| crystal | space group | theory | maximum effective transverse piezoelectric coefficient e$_{31}$,f [C/m²] |
|---|---|---|---|
| CdNa$_2$S$_6$Ti$_2$ | Cc, monoclinic | ML-r2SCAN | 0.7 |
| TlGaS3 | Cmc21 | ML-r2SCAN+rVV10 and r2SCAN | 0.5 |
| OSeZn$_2$ | P-4m2, tetragonal | ML-r2SCAN+rVV10 and r2SCAN | 0.4 |
| Cd$_3$S$_2$Te | Cc, monoclinic | ML-r2SCAN | 0.24 |
| HfO$_4$Pb | I4$_1$md, tetragonal | ML-r2SCAN | 0.09 |
| Ca$_7$CdO$_{12}$Pt$_2$ | C2, monoclinic | ML-r2SCAN and HSE06 | 0.11 |
| ThZn5H2N2F6 | Pna21 | ML-r2SCAN | 0.4 |
| Ca4SbAsO | I4mm | ML-r2SCAN | 0.36 |
| Sr3SiO5 | R3m | ML-r2SCAN | 0.6 |
| Be$_7$HgTe$_8$ | F-43m, cubic | ML-r2SCAN+rVV10 and r2SCAN | 0.20 |
| O$_4$PbZr | I4$_1$md, tetragonal | ML-r2SCAN | 0.12 |
| Cr$_2$NiO$_6$Ti | P2$_1$2$_1$2$_1$, orthorhombic | ML-r2SCAN+U and HSE06 | 0.6 |
| FK$_5$La$_4$S$_{16}$Si$_4$ | I-4, tetragonal | ML-r2SCAN | 0.20 |
| Ba3CeTi2O3F12 | Fdd2 | ML-r2SCAN+U and HSE06 | 0.4 |
| SnTe$_4$Ti | Cmc2$_1$, orthorhombic | ML-r2SCAN+rVV10 and r2SCAN | 0.33 |
| beryllium diphosphide (BeP$_2$) | P4$_3$2$_1$2, tetragonal | ML-r2SCAN | 0.027 |